formula & space group & theory & stiffness coefficient c$_{66}$ [GPa] \\
\hline
TlRe$_{3}$O$_{6}$F$_{10}$ & P$\bar{1}$, No. 2 & ML-r²SCAN & 7.3 \\
CuBTeSe & I2$_{1}$2$_{1}$2$_{1}$, No. 24 & ML-r²SCAN & 57.2 \\
Cu9Se8 & P1 & ML-r²SCAN & 19.7 \\
SrMoTa$_{4}$ & Cm, No. 8 & ML-r²SCAN & 41.5 \\
Ba2CuInS4 & P21/c & ML-r2SCAN+rVV10 & 25.6 \\
Ca$_{2}$Mg$_{3}$Al$_{6}$Co$_{2}$Pd$_{8}$ & C2/m, No. 12 & ML-r²SCAN & 46.8 \\
YZrPd$_{2}$ & Pmmm, No. 47 & ML-r²SCAN & 35.2 \\
LaAl$_{5}$ & I4/mmm, No. 139 & ML-r²SCAN & 39.8 \\
ScCoAl4 & Pmma & ML-r²SCAN & 99.8 \\
La2Zr3RhAuN4 & Pmmm & ML-r²SCAN & 89.4 \\
AgTeS$_{4}$ & P2/c, No. 13 & ML-r2SCAN+rVV10 & 6.6 \\
VP$_{6}$Sn & P4/mmm, No. 123 & ML-r²SCAN & 54.2 \\
Ba(SbF6)F & P-1 & ML-r²SCAN & 14.7 \\
Mg$_{2}$TaGa$_{3}$Hg & I4/m, No. 87 & ML-r²SCAN & 41.1 \\
Ta$_{2}$V$_{2}$Ge & I4/m, No. 87 & ML-r²SCAN & 101.7 \\
Sc4Rh5Ge & P4/mmm & ML-r²SCAN & 65.5 \\
La$_{2}$Ni$_{4}$CuAl$_{3}$ & P$\bar{4}$m2, No. 115 & ML-r²SCAN & 10.3 \\
La$_{6}$Pa$_{3}$SbSe$_{2}$ & C2/m, No. 12 & ML-r2SCAN+rVV10 & 31.2 \\
EuIrAl4Si2 & P4/mmm & ML-r²SCAN & 50.9 \\
Ce$_{5}$Y$_{4}$Mn$_{5}$Si$_{6}$O$_{40}$ & P$\bar{1}$, No. 2 & ML-r2SCAN+U & 62.4 \\
CaYNiSe$_{3}$ & Cmcm, No. 63 & ML-r2SCAN+rVV10 & 33.5 \\
Se$_{2}$V$_{3}$P$_{2}$ & C2/m, No. 12 & ML-r²SCAN & 68.5 \\
YBi(PO$_{4}$)$_{2}$ & C2, No. 5 & ML-r2SCAN+U & 28.8 \\
ScHf$_{2}$CuAu$_{2}$Zn$_{3}$ & Amm2, No. 38 & ML-r²SCAN & 76.7 \\